CaAgGa2Al (P-3m1)
functional: ML-r2SCAN
universal anisotropy index (5G_V/GR + KV/KR − 6): 0.33

monoclinic AlWBa2Ge2 (C2)
functional: ML-r²SCAN+rVV10
universal anisotropy index (5G_V/GR + KV/KR − 6): 1.64

tetragonal Au2Pd9BiZn3Y (P-4m2)
functional: ML-r2SCAN
universal anisotropy index (5G_V/GR + KV/KR − 6): 1.09

triclinic V16Bi3O32 (P1)
functional: ML-r²SCAN+U
universal anisotropy index (5G_V/GR + KV/KR − 6): 0.44

orthorhombic OsScB4 (Cmmm)
functional: ML-r2SCAN
universal anisotropy index (5G_V/GR + KV/KR − 6): 0.156

monoclinic La4PSe2S (P2/m)
functional: ML-r²SCAN+rVV10
universal anisotropy index (5G_V/GR + KV/KR − 6): 1.91

cubic Si3Ge3Te2S16 (P23)
functional: ML-r²SCAN+rVV10
universal anisotropy index (5G_V/GR + KV/KR − 6): 0.39

Au2Cu (Fmmm)
functional: ML-r2SCAN
universal anisotropy index (5G_V/GR + KV/KR − 6): 2.08

triclinic SnBeAg2S4 (P-1)
functional: ML-r2SCAN
universal anisotropy index (5G_V/GR + KV/KR − 6): 0.69

triclinic C26H22Ag3N8O10 (P-1)
functional: ML-r²SCAN+rVV10
universal anisotropy index (5G_V/GR + KV/KR − 6): 5.7

monoclinic Pb12GaNb5C12 (C2/m)
functional: ML-r2SCAN
universal anisotropy index (5G_V/GR + KV/KR − 6): 7.3

tetragonal Ir9Ta (P4/mmm)
functional: ML-r2SCAN
universal anisotropy index (5G_V/GR + KV/KR − 6): 0.238

Y2Se2S (Immm)
functional: ML-r²SCAN+rVV10
universal anisotropy index (5G_V/GR + KV/KR − 6): 1.66

trigonal CdO2C2N2 (P-3m1)
functional: ML-r²SCAN+rVV10
universal anisotropy index (5G_V/GR + KV/KR − 6): 12.4

monoclinic CuSnIn3 (P21/m)
functional: ML-r²SCAN+rVV10
universal anisotropy index (5G_V/GR + KV/KR − 6): 1.67

SrNb2O6 (C2/m)
functional: ML-r2SCAN
universal anisotropy index (5G_V/GR + KV/KR − 6): 1.17